ML-r²SCAN+rVV10 with HSE06 band edges predicts that tetragonal TiAl3 (112) on top of cubic NaCl (100) (remark: this method failed a lab check) has an electron barrier of 2.18 eV.
ML-DFT (r2SCAN) predicts that a neutral tin monovacancy (VSn) in AgSn3Sr2 in Fmmm, orthorhombic (Sn-rich growth conditions) has a formation energy of 1.43 eV.
ML-r²SCAN with HSE06 band edges predicts that Mg on Ga's site in CaGa2O4 in P21/c (remark: further charges may be stable) has a transition level above valence band (0/-1) of 1.53 eV.
ML-DFT (r2SCAN) gives BaMg4In in Cmcm an estimated band gap of 0.00 eV.
ML-r²SCAN+rVV10 gives tetragonal HfO2 (001) on a hexagonal MgTe (10-10) substrate (remark: this method failed a lab check) a work of separation of 0.74 J/m².
ML-r²SCAN with HSE06 band edges predicts that a magnesium atom occupying a lithium lattice site (MgLi) in Li5O5Ta in C2/m, monoclinic (defect formation energy minimized over growth conditions) (remark: further charges may be stable) has a formation energy with Fermi level in mid gap of -0.93 eV.
ML-hybrid DFT (HSE06) predicts that MgO16P6 in P1, triclinic has an estimated band gap of 7.39 eV.
ML-DFT (r2SCAN) predicts that the bismuth–strontium anti-site defect pair in Bi2Ge2O9Sr in Cmc2_1, orthorhombic (charge: 0) has an energy to exchange two nearby atoms of 1.02 eV.
ML-r²SCAN, quasi-harmonic to first order gives Bi4C4Co3Mo9 in Pm-3m, cubic a mean linear thermal expansion at 300 K by r2SCAN of 8.8 10⁻⁶/K.
ML-hybrid DFT (HSE06) gives As2BCs2Rb in C2/c, monoclinic an electronic permittivity of 4.34.
ML-DFT (r2SCAN) predicts that Co3Zr in I4/mmm, tetragonal has a plasma frequency of 3.71 eV.
ML-DFT (r2SCAN) predicts that the (4-1-32) surface of Cs2Ca2Al4Ge2O13 in R-3 has an ionization energy of 5.22 eV.